ML estimates for known or invented materials

With ML-HSE06, we obtain for tetragonal Mg$_5$BeMo$_3$O$_{15}$ (I4/mmm) a predicted band gap of 3.80 eV. Calculations on triclinic La$_3$In$_2$GaSi$_3$O$_{15}$ (P$\bar{1}$) with ML-HSE06 yield a predicted band gap of 5.32 eV. With ML-r²SCAN+U+rVV10, we obtain for the (31-42) surface of NiPdF6 (R-3) (from the bulk band edges) an ionization energy of 9.92 eV. With ML-r²SCAN+rVV10 with HSE06 band edges, we obtain for DyNiSb(100) (F$\bar{4}$3m) deposited on GaN(110) (F$\bar{4}$3m) (remark: 4f levels left out) a valence band discontinuity ΔE$_v$ (positive if higher in DyNiSb) of 2.10 eV. With ML-HSE06 + SOC, we obtain for Si0.5Ge0.5/Si0.3125Ge0.6875 on Si0.21875Ge0.78125(001) (remark: this method failed a lab check) a valence band discontinuity ΔE$_v$ (positive if higher in Si$_{0.5}$Ge$_{0.5}$) of -0.11 eV. Calculations on tetragonal Hf$_6$Zr$_6$ZnN$_2$ (I$\bar{4}$) with ML-r2SCAN yield a modulus of rigidity (G) of 63 GPa. With ML-r²SCAN, quasi-harmonic to first order, we obtain for trigonal Al$_2$Ti$_4$N$_3$ (P$\bar{3}$m1) an average linear CTE at 300 K (r2SCAN) of 8.4 ×10⁻⁶ K⁻¹. Calculations on hexagonal Ta$_4$SiC$_2$As (P$\bar{6}$m2) with ML-r2SCAN yield an ω$_p$ of 4.79 eV. With ML-DD-RSH-CAM, we obtain for Te on As's site in Ba2SrAs4 (Fdd2) (remark: further charges may be stable) an acceptor level (0/−1) above E$_v$ of 0.87 eV. With ML-r²SCAN+rVV10, we obtain for the tetragonal BeIn$_2$S$_4$ (101) surface (I$\bar{4}$) a surface energy per unit area of 0.74 J/m^2. Calculations on Sc2TiO5 (C2/c) (at 300 K) with ML-r2SCAN yield an isotopically pure lattice thermal conductivity of 5.6 W m-1 K-1. With ML-r²SCAN+rVV10, we obtain for amorphous Ge–C–N (41 at.% Ge, 45 at.% C and 14 at.% N, density 2.592 g/cm³) (remark: a learned potential made the glass) an E-modulus of 200 GPa. With ML-RPBE, we obtain for the (102) surface of Nb4CN2 (I4/mmm) a RPBE adsorption energy of OH of -1.68 eV. With ML-r2SCAN, we obtain for Ag3Sn on amorphous ZrO2 with 2 O/nm² between them (remark: a learned potential made the glass) a W$_{sep}$ (unrelaxed) of 1.79 J/m^2. Calculations on amorphous Hf80In10Y10 oxynitride with 19% N with ML-r²SCAN+rVV10 (remark: a learned potential made the glass) yield a ρ of 9.04 g/cm^3. With ML-r2SCAN, we obtain for an amorphous SiO$_2$/HfO$_2$ stack with an oxide layer whose cations are 75% scandium and 25% cerium (remark: a learned potential made the glass; this method failed a lab check; the HfO2 is largely crystalline) a V$_{th}$ shift of -0.304 V. With ML-r²SCAN with hybrid band edges, we obtain for amorphous P2Zr2O9 on Ga2AsSb (remark: a learned potential made the glass; this method failed a lab check) a conduction-edge offset (barrier for electrons) of 2.91 eV. With ML-r²SCAN+rVV10, we obtain for amorphous Ti$_{0.67}$Ta$_{0.33}$O$_x$ (remark: a learned potential made the glass) an E-modulus of 108 GPa. Calculations on amorphous In–Ge–Se (15 at.% In, 8 at.% Ge and 77 at.% Se) with ML-r²SCAN+rVV10 (remark: a learned potential made the glass) yield a ρ of 4.74 g/cm^3. With ML-r²SCAN with HSE06 band edges, we obtain for a Ba dopant on a K site in monoclinic K$_3$VO$_3$S (P2$_1$/m) (at the allowed chemical potentials that minimize its formation energy) (remark: further charges may be stable) a formation energy with the Fermi level at midgap of -0.34 eV. Calculations on the rhombohedral Th$_3$OsO$_8$ (0001) surface (R$\bar{3}$m) with ML-r2SCAN yield an ionization energy of 4.35 eV. With ML-r²SCAN+rVV10, we obtain for AgMg(110) on CeO2(111) (fluorite structure) (remark: this method failed a lab check) an interfacial cleavage energy of 1.45 J/m^2. Calculations on a LaP(100) (Fm$\bar{3}$m)/Ba$_3$P$_4$(010) (Fdd2) stack, lattice match 2 with ML-r²SCAN+rVV10 (remark: this method failed a lab check) yield a work of separation (WoS) of 0.65 J/m^2. With ML-DD-RSH-CAM with spin-orbit coupling, we obtain for Mo3Te2Se4 (P3m1) a predicted band gap of 0.76 eV. Calculations on Ni on Al's site in RuAl2 (Fddd) (in the growth that favours it most) with ML-r²SCAN with HSE06 band edges (remark: further charges may be stable) yield a formation energy with the Fermi level at midgap of 1.28 eV. With ML-r2SCAN, we obtain for the (100) surface of CsMg2V2ClO11 (P4mm) (from the bulk band edges) an ionization energy of 7.03 eV. With ML-HSE06 + SOC, we obtain for the GaAs/Al$_{0.75}$Ga$_{0.25}$As$_{0.875}$P$_{0.125}$ heterojunction, strained to GaP (001) (remark: this method failed a lab check) a valence band discontinuity ΔE$_v$ (positive if higher in GaAs) of 0.54 eV. With ML-r²SCAN and r²SCAN+rVV10, we obtain for hexagonal LaHI$_2$ (P6$_3$/mmc) an ε(0) of 8.6. With ML-r2SCAN, we obtain for tetragonal Ni$_3$Be$_2$O$_5$ (P$\bar{4}$2$_1$m) an E$_f$ of -1.81 eV atom⁻¹. Calculations on Nb2MnCo3 (P63/mmc) with ML-r2SCAN yield an E$_f$ of -0.06 eV atom⁻¹. With ML-r2SCAN, we obtain for a crystalline W$_3$Ru gate electrode on amorphous ZrO$_2$ (remark: a learned potential made the glass; this method failed a lab check) an effective work function (EWF) of 4.12 eV. With ML-r²SCAN+rVV10, we obtain for amorphous B$_{0.43}$Si$_{0.33}$Zn$_{0.24}$O$_x$ (remark: a learned potential made the glass) an E-modulus of 48.3 GPa.